Estimates for ideal, clean interfaces

{"compound": "TaN (100) [Fm-3m]/Rh (100) [Fm-3m]", "method": "ML-predicted r²SCAN+rVV10", "ideal work of separation [J/m2]": 4.7}
{"compound": "Fm-3m VH2(110) on Pnma YAlO3(100)", "method": "ML-predicted r²SCAN+rVV10", "remark": "this method failed a lab check: work of separation", "ideal work of separation [J/m2]": 1.8}
{"compound": "CoSn2 (110) [I4/mcm]/PdCu3 (111) [Pm-3m]", "method": "ML-predicted r²SCAN+rVV10", "ideal work of separation [J/m2]": 2.4}
{"compound": "Pm-3m TiIr3(110) on Pm-3m LaAlO3(110)", "method": "ML-predicted r²SCAN+rVV10", "remark": "this method failed a lab check: work of separation", "ideal work of separation [J/m2]": 2.5}
{"compound": "P63/mmc Ti(0001) on I4/mmm Pr2O2Te(103)", "method": "ML-predicted r²SCAN+rVV10", "remark": "this method failed a lab check: work of separation", "ideal work of separation [J/m2]": 2.1}
{"compound": "Ho (10-10) [P63/mmc]/ZrSiSe (001) [P4/nmm]", "method": "ML-predicted r²SCAN+rVV10", "ideal work of separation [J/m2]": 1.8}
{"compound": "CrN (100) [Fm-3m]/PbClF (001) [P4/nmm]", "method": "ML-predicted r²SCAN+rVV10", "ideal work of separation [J/m2]": 0.6}
{"compound": "Immm V3B4(001) on F-43m NbRuSb(110)", "method": "ML-predicted r²SCAN+rVV10", "remark": "this method failed a lab check: work of separation", "ideal work of separation [J/m2]": 3.8}
{"compound": "Zr (0001)/Ta-ended tungsten carbide-structured TaN (10−11)", "method": "ML-predicted r²SCAN+rVV10", "remark": "this method has passed no lab check, and failed one on pairs that react", "ideal work of separation [J/m2]": 4.3}
{"compound": "ScTaO4 (110) [P2/c]/CdSe (110) [F-43m]", "method": "ML-predicted r²SCAN+rVV10", "ideal work of separation [J/m2]": 0.5}
{"compound": "PbI2 (0001) [P63mc]/AgLaOS (001) [P4/nmm]", "method": "ML-predicted r²SCAN+rVV10", "ideal work of separation [J/m2]": 0.5}
{"compound": "V3Si (100) [Pm-3n]/Zn (0001) [P63/mmc]", "method": "ML-predicted r²SCAN+rVV10", "ideal work of separation [J/m2]": 2.9}
{"compound": "AuSn (10-10) [P63/mmc]/Cr5B3 (001) [I4/mcm]", "method": "ML-predicted r²SCAN+rVV10", "ideal work of separation [J/m2]": 3}
{"compound": "Ba2Nb5O9 (001) [P4/mmm]/GaAs (100) [F-43m]", "method": "ML-predicted r²SCAN+rVV10", "remark": "this method failed a lab check: work of separation", "ideal work of separation [J/m2]": 1.3}
{"compound": "I4/m Ti4O5(101) on Cmcm BaPd(111)", "method": "ML-predicted r²SCAN+rVV10", "ideal work of separation [J/m2]": 2.1}
{"compound": "Sc (0001)/Sc2Si2O7 (110)", "method": "ML-predicted r²SCAN+rVV10", "remark": "this method failed a lab check: a work of adhesion's change between two substrates", "ideal work of separation [J/m2]": 1.6}